Estimates for ideal, clean interfaces

P6/mmm ytterbium disilicide (10-11)/Cmc2_1 rubidium trisulfide (100) interface by surrogate r²SCAN+rVV10 (remark: this method failed a lab check: work of separation) → interfacial work of separation 0.94 J/m^2
Fm-3m aluminum(110)/Pm-3m SrHg(111) interface by surrogate r²SCAN+rVV10 → interfacial work of separation 1.43 J/m^2
P6/mmm LaZn5(0001)/P6_3/mmc ruthenium(0001) interface by surrogate r²SCAN+rVV10 → interfacial work of separation 4.09 J/m^2
bismuth(0001)/B-terminated aluminium diboride-structured yttrium diboride (0001) by surrogate r²SCAN+rVV10 (remark: this method has passed no lab check, and failed one on pairs that react) → interfacial work of separation 1.44 J/m^2
P63/mmc ZrNi3(10-10) on Pmmn TaNi3(010) by surrogate r²SCAN+rVV10 → interfacial work of separation 4.55 J/m^2
I4/mmm molybdenum disilicide (001)/Pbca zinc monoantimonide (001) interface by surrogate r²SCAN+rVV10 (remark: this method failed a lab check: work of separation) → interfacial work of separation 1.3 J/m^2
P63/mmc VP(10-10) on I41/amd TbPO4(110) by surrogate r²SCAN+rVV10 (remark: this method failed a lab check: work of separation) → interfacial work of separation 0.59 J/m^2
Fm-3m titanium carbide (100)/Pbcm CaNb2O4(100) interface by surrogate r²SCAN+rVV10 (remark: this method failed a lab check: work of separation) → interfacial work of separation 1.63 J/m^2
P6_3/mmc ruthenium(10-10)/Pm-3n niobium-tin(100) interface by surrogate r²SCAN+rVV10 → interfacial work of separation 4.92 J/m^2
Pm-3m HoRh(111)/Fm-3m neodymium monoselenide (100) interface by surrogate r²SCAN+rVV10 → interfacial work of separation 2.11 J/m^2
Pm-3m ScPt(110)/R-3 chromium triiodide (0001) interface by surrogate r²SCAN+rVV10 (remark: this method failed a lab check: work of separation) → interfacial work of separation 0.84 J/m^2
P4_2/mnm molybdenum dioxide (100)/Pm-3m BaMoO3(100) interface by surrogate r²SCAN+rVV10 → interfacial work of separation 1.75 J/m^2
P6_3/mmc vanadium aluminum carbide (0001)/P6_3/mmc rhenium(0001) interface by surrogate r²SCAN+rVV10 → interfacial work of separation 5.94 J/m^2
P63/mmc ZrNi3(10-11) on P21/m TiS3(10-1) by surrogate r²SCAN+rVV10 (remark: this method failed a lab check: work of separation) → interfacial work of separation 3.09 J/m^2
P4_2/ncm gold(I) iodide (001)/F-43m cadmium telluride (100) interface by surrogate r²SCAN+rVV10 → interfacial work of separation 0.2 J/m^2
Pm-3m FeCo(110)/Pm-3m Ti3AlN(110) interface by surrogate r²SCAN+rVV10 → interfacial work of separation 4.69 J/m^2
P6/mmm LaGa2(10-12)/P4/nmm BaHfN2(001) interface by surrogate r²SCAN+rVV10 (remark: this method failed a lab check: work of separation) → interfacial work of separation 1.3 J/m^2
Pnnm calcium chloride (100)/I4/mmm barium orthostannate (001) interface by surrogate r²SCAN+rVV10 → interfacial work of separation 0.22 J/m^2
Pnma Cr3C(010) on Pm-3m LuMg(100) by surrogate r²SCAN+rVV10 → interfacial work of separation 3.92 J/m^2
Pnnm CrB4(101) on Pm-3m NbRh3(100) by surrogate r²SCAN+rVV10 → interfacial work of separation 5.01 J/m^2
P-4m2 InGaSb2(112) [zincblende (110)]/Cc copper germanium sulfide (010) interface by surrogate r²SCAN+rVV10 → interfacial work of separation 0.63 J/m^2
Pnma trinickel boride (010)/F-43m VFeSb(110) interface by surrogate r²SCAN+rVV10 (remark: this method failed a lab check: work of separation) → interfacial work of separation 4 J/m^2
Pnma platinum monogermanide (001)/R-3m strontium nitride iodide (11-20) interface by surrogate r²SCAN+rVV10 (remark: this method failed a lab check: work of separation) → interfacial work of separation 1.38 J/m^2
Fm-3m aluminum(100)/P6/mmm SrPd5(10-10) interface by surrogate r²SCAN+rVV10 → interfacial work of separation 4.09 J/m^2